Rough figures, taken from calculations and perturbed at random.

The predicted complex binding energy (isolated defects minus complex) for C_O (q = +6) + Y_Zr (q = -1) → (C_O-Y_Zr) (q = +5) for the (Y_Zr–C_O) defect complex in m-zirconia (remark: C_O–Y_Zr(+5) may not be converged; C_O(+6) may not be converged), using approximate r2SCAN, is 1.1 eV.
The approximate HSE06 data give the complex binding energy (isolated defects minus complex) for n-type limit, EF = Ec for Cl on Se's site next to interstitial H in zinc-blende ZnSe (F-43m) as about 1.1 eV.
Approximate HSE06 puts the complex binding energy (isolated defects minus complex) for B_Si (q = -1) + In_Si (q = 0) → (B_Si-In_Si) (q = -1) for B on Si's site next to In on Si's site in diamond cubic Si (Fd-3m) at about 0.4 eV.
The complex binding energy (isolated defects minus complex) for n-type limit, EF = Ec obtained with approximate HSE06 for the (N_Ge–In_Ge) defect complex in α-germanium is about 0.5 eV.
For the (Hf_Si–B_Si) defect complex in β-silicon nitride (remark: some electrons of B_Si–Hf_Si(-3) may be the host's own; some electrons of Hf_Si(-2) may be the host's own), the complex binding energy (isolated defects minus complex) for B_Si (q = -1) + Hf_Si (q = -2) → (B_Si-Hf_Si) (q = -3) at the approximate HSE06 level of theory is about -0.4 eV.
The entry for the (N_O–F_O) defect complex in rutile germanium dioxide (P4₂/mnm, no. 136) records the approximate HSE06 complex binding energy (isolated defects minus complex) for EF = Ev + Eg/2 as -0.07 eV.
The approximate PBE0 data give the complex binding energy (isolated defects minus complex) for C_O (q = -2) + Zr_Ga (q = +1) → (C_O-Zr_Ga) (q = -1) for the (Zr_Ga–C_O) defect complex in beta-gallium oxide as about 0.71 eV.
In approximate HSE06, the complex binding energy (isolated defects minus complex) for EF = Ev + Eg/2 associated with the (Hᵢ–Be_In) defect complex in zinc-blende indium phosphide is 1.1 eV.
Going by approximate HSE06, the complex binding energy (isolated defects minus complex) for N_C (q = +1) + O_C (q = +2) → (N_C-O_C) (q = +3) for N on C's site next to O on C's site in 4H-SiC (P63mc) should be -1.1 eV.
